Surrogate-model predictions

ML-estimated r²SCAN+rVV10 run on Pm-3m AuZn(100) on Fm-3m ZrC(100) finished: work of separation = 2.51 J/m²
ML-estimated r²SCAN+rVV10 run on orthorhombic Cu3Sn(100)/rhombohedral InSe(0001) junction (remark: this method failed a lab check: work of separation) finished: work of separation = 0.29 J/m²
ML-estimated r²SCAN+rVV10 run on YVO4(100) covered by Mg(0001) (remark: this method failed a lab check: a work of adhesion's change between two substrates) finished: work of separation = 0.75 J/m²
ML-estimated r²SCAN+rVV10 run on bcc Mo(100)/cubic PbS(100) junction (remark: this method failed a lab check: work of separation) finished: work of separation = 2.88 J/m²
ML-estimated r²SCAN+rVV10 run on rhombohedral NiS(10-11)/cubic Pd3Sn(111) junction finished: work of separation = 1.96 J/m²
ML-estimated r²SCAN+rVV10 run on cubic TmMg(110)/hcp Lu(0001) junction finished: work of separation = 2.39 J/m²
ML-estimated r²SCAN+rVV10 run on NbN(110) covered by Mg(0001) (remark: this method has passed no lab check, and failed one on pairs that react) finished: work of separation = 2.28 J/m²
ML-estimated r²SCAN+rVV10 run on P21/c Co2Al9(101) on P63/mmc Ti3AlC2(0001) finished: work of separation = 4.1 J/m²
ML-estimated r²SCAN+rVV10 run on tetragonal YSi2(101)/CrB-type NiB(110) junction finished: work of separation = 2.81 J/m²
ML-estimated r²SCAN+rVV10 run on hexagonal Y5Ge3(0001)/hexagonal Ti(0001) junction finished: work of separation = 2.87 J/m²
ML-estimated r²SCAN+rVV10 run on hexagonal Sm(0001)/hexagonal Y5Ge3(10-10) junction finished: work of separation = 2.27 J/m²
ML-estimated r²SCAN+rVV10 run on Pm-3n Mo3Si(110) on Fm-3m RbBr(110) (remark: this method failed a lab check: work of separation) finished: work of separation = 0.88 J/m²
ML-estimated r²SCAN+rVV10 run on fcc Al(100)/orthorhombic ScGe2(001) junction finished: work of separation = 1.9 J/m²
ML-estimated r²SCAN+rVV10 run on C15 NdPt2(110)/monoclinic Pd5B2(100) junction finished: work of separation = 3.01 J/m²
ML-estimated r²SCAN+rVV10 run on P63/mmc Dy(0001) on I4/mcm KN3(100) (remark: this method failed a lab check: work of separation) finished: work of separation = 1.24 J/m²
ML-estimated r²SCAN+rVV10 run on perovskite GdScO3(001)/palmierite-type Ba3V2O8(01-12) junction finished: work of separation = 1.51 J/m²